* interface between Sn (100) and Si-ended CoSi (111) (FeSi type): ML-r2SCAN+rVV10 (remark: this method failed a lab check) contact angle 0 degrees